Properties predicted by machine learning (not first-principles results):

According to ML-r2SCAN+rVV10, Sr2Nb2O7(010) covered by TiAlN2(001) [rock salt (100)] (remark: this method failed a lab check) has a work of separation of 1.57 J/m².

At the ML-HSE06 level, InAsS4 [I-4, No. 82] shows a predicted band gap of 2.89 eV.

According to ML-r2SCAN+rVV10, amorphous (HfO2)0.39(SiO2)0.35(SrO)0.17(ZrO2)0.09 (remark: a learned potential made the glass) has a density of 5.65 g/cm³.

According to ML-r2SCAN+rVV10, amorphous (La2O3)0.393(Al2O3)0.246(WO3)0.361 (remark: a learned potential made the glass) has a formation energy of -3.25 eV/atom.

At the ML-r2SCAN+rVV10 level, the Ag(111)/monolayer ZrS3 contact shows a unrelaxed work of separation of 0.69 J/m².

According to ML-r2SCAN+U, Na6AlTa7O22 [R-3, No. 148] has a bulk modulus of 124 GPa.

According to ML-r2SCAN+rVV10 with HSE06 band edges, the In(101)/GeSb2Te4(0001) contact (remark: this method failed a lab check) has an electron barrier of -0.16 eV.

According to an ML model of the study of a defect (r2SCAN+rVV10, against HSE06's band edges, with one trapped carrier's self-interaction removed), Se on the Pb site in Pb3SnI8 [P6_3mc, No. 186] (remark: further charges may be stable) has a defect's formation energy in mid-gap, under the growth that favours it of 1.19 eV.

At the ML-HSE06 level, Si3SnPb2S3O9 [R3c, No. 161] shows a formation energy of -1.86 eV/atom.

According to ML-r2SCAN, quasi-harmonic to first order, CaSnO3 [C2/c] has a mean linear thermal expansion at 300 K by r2SCAN of 7.6 10⁻⁶/K.

At the ML-r2SCAN+rVV10 level, SrMgZnAs2 (11-20) [P3m1, No. 156] shows a surface energy of 0.92 J/m2.

According to ML-HSE06, C34H22S4 [I-4] has a predicted band gap of 2.24 eV.